Estimates, from a fitted model

compound | ML-estimated bandgap [eV]
BaLa2W5O14 0.95
K₅P₀.₈₅As₀.₁₅S₄Cl₂ 3.34
Sr1.6Ba0.4Bi2Se3O2 1.25
Cs₆In₂₁Te₃₄I 1.50
Na2ZnSnS4 2.59
Te₀.₉₈MnSe₀.₀₂ 1.68
CaF1.88O0.12 10.34
Cs2CuBiCl5.79I0.21 2.30
Rb₀.₆Cu₁.₄HgGeS₄ (I4̄2m) 1.71
NdTlTe₂ 0.96
Li₂Cd₂InP₃ 1.31
CdBiSe₂Cl (Pnma) 1.55
Cu₄Sb₂I₃ 1.51
Cu₇Ge₀.₉₆Mn₀.₀₄Se₅I 1.31
SrCu₂SnSe₄ 1.59
BaCo₀.₈₉Ni₀.₁₁S₂ 0.85
O₀.₀₈Bi₁.₉₂Te₁.₈₅₇S₁.₁₄₂ 0.29
Cu₀.₁₅Bi₀.₈Tl₁.₂Se₃ 0.69
Cs₂LiNbSe₄ 2.43
CsBi₃(BrO₂)₂ 2.97
CsPrHg₀.₉₂Mg₀.₀₈Se₃ 2.36
Ag2Bi2Te3Se 0.17
Ca₃PAs 1.62
Fe₀.₈₅Mn₀.₁₅Br₂ 3.85